Machine-learning estimates, not calculations

{"compound": "polar orthorhombic HfO2", "system": "nearest-neighbor pair of Lu replacing a Hf atom and substitutional Cd on the Hf sublattice", "method": "ML-estimated HSE06", "neutral-state association energy [eV]": 0.75}
{"compound": "InGaZnO4", "space_group": "P2/m", "system": "barium on the zinc site next to tin in place of one indium atom, an ordered alloy", "method": "ML-HSE06", "binding energy of the complex formed via Ba_Zn(+1) + Sn_In(+1) → Ba_Zn–Sn_In(+2) [eV]": -0.13}
{"compound": "3C-GaP", "system": "first-neighbour pair formed by C at a site normally held by Ga and a single O atom replacing P", "method": "ML-estimated HSE06", "neutral complex dissociation energy [eV]": 2.01}
{"compound": "zinc-blende GeSi", "system": "substitutional C impurity at the Si site paired with a substitutional vanadium impurity at the Ge site, chemically ordered alloy", "method": "ML-predicted HSE06 hybrid DFT", "association energy (C(Si)[0] + vanadium(Ge)[1+] → (C(Si)-vanadium(Ge))[1+], positive means attraction) [eV]": 0.05}
{"compound": "bixbyite In2O3", "system": "S-on-O substitution and Sr on the In sublattice on neighbouring sites", "method": "estimated HSE06", "pair binding energy (S_O(+6) + Sr_In(-1) → S_O–Sr_In(+5)) [eV]": 3.04}
{"compound": "zincite (ZnO)", "system": "Be at a site normally held by Zn in the first coordination shell of substitutional K on the Zn site", "method": "ML-HSE06", "binding energy (positive if they attract) (Be_Zn(+1) + K_Zn(-1) → Be_Zn–K_Zn(0)) [eV]": 1.23}
{"compound": "cubic BAs", "system": "Fe on B's site next to W on B's site", "method": "ML-predicted HSE06", "binding energy (positive if they attract) (Fe_B(-1) + W_B(+2) → Fe_B–W_B(+1)) [eV]": 1.03}
{"compound": "germanium", "system": "vacant Ge site with one Bi atom in place of a host Ge atom as its nearest neighbour", "method": "surrogate HSE06", "binding energy when E_F lies at mid-gap [eV]": 1.48}
{"compound": "monoclinic ZrO2", "system": "Mo on Zr's site next to Ti on Zr's site", "method": "ML-predicted HSE06", "stabilization energy of the pair in Mo_Zr(+2) + Ti_Zr(+1) → Mo_Zr–Ti_Zr(+3) [eV]": -0.1}
{"compound": "rutile GeO2", "system": "nearest-neighbour pair of an extra Ni atom between lattice sites and the H_i defect", "method": "ML-estimated HSE06", "energy released by the reaction H_i(+1) + Ni_i(+2) → H_i–Ni_i(+3) [eV]": -0.59}
{"compound": "h-BN", "system": "empty B lattice site with one Ni atom in an interstitial position as its nearest neighbour", "method": "surrogate HSE06", "binding energy (positive if they attract) (v_B(0) + Ni_i(+1) → v_B–Ni_i(+1)) [eV]": 3.91}
{"compound": "diamond cubic Si", "space_group": "Fd-3m", "system": "nearest-neighbour configuration of an interstitial Mn atom and C at a site normally held by Si", "method": "ML-predicted HSE06", "neutral-state association energy [eV]": 0.19}
{"compound": "α-quartz SiO2", "system": "N substituting for O beside substitutional Ag on the Si sublattice", "method": "estimated HSE06", "binding energy associated with Ag_Si(-3) + N_O(-1) → Ag_Si–N_O(-4) [eV]": -2.14}
{"compound": "hexagonal La2O3", "system": "one H atom in an interstitial position in the first coordination shell of substitutional Sc on the La site", "method": "ML-HSE06", "binding energy of the complex formed via Sc_La(0) + H_i(-1) → Sc_La–H_i(-1) [eV]": 0.17}
{"compound": "wurtzite AlN", "system": "single Te atom replacing N paired with one N atom in an interstitial position at nearest-neighbour distance", "method": "estimated HSE06", "binding energy (positive if they attract) (Te_N(+1) + N_i(-1) → Te_N–N_i(0)) [eV]": 1.24}
{"compound": "C (carbon)", "space_group": "#227", "system": "substitutional sulfur dopant next to interstitial vanadium", "method": "surrogate HSE06", "binding energy for (S_C-vanadiumᵢ)⁻ formed from S_C⁰ + vanadiumᵢ⁻ (isolated defects minus complex) [eV]": 3.48}